Neural-network predictions

formula & symmetry & functional & minimum principal-axis bare plasma energy ħω_p,min [eV] \\
\hline
MnRhPdAl intermetallic & I4̄m2 & ML-r2SCAN & 2.75 \\
CrCo₂Ni₃₂Pd intermetallic & Amm2 & ML-r2SCAN & 4.49 \\
lanthanum nickel strontium antimonide (La₂NiSrSb₄) & P4̄m2 & ML-r²SCAN+rVV10 & 0.81 \\
Ni₃TiAl₆ intermetallic & R3̄m & ML-r2SCAN & 2.58 \\